HfLa3N4 (#31) by ML-r2SCAN meta-GGA => longitudinal elastic wave velocity (vl) 4.58 km/s